# Neural-network predictions

| compound | space group | theory | remark | result |
|---|---|---|---|---|
| Zr3Si/a-ZrO2 gate stack | - | ML-r²SCAN | a learned potential made the glass; this method failed a lab check | effective metal work function 3.69 eV |
| orthorhombic Ni11CuFeCr2Al12 | Cmmm, orthorhombic | ML-r²SCAN | - | estimated band gap 0.00 eV |
| monoclinic ReV5N3 | Cm, monoclinic | ML-r²SCAN | - | B_0 291 GPa |
| amorphous Ga48Ge24Ti19Ta9 oxide | - | ML-r2SCAN+rVV10 | a learned potential made the glass | mass density (ρ) 4.94 g/cm³ |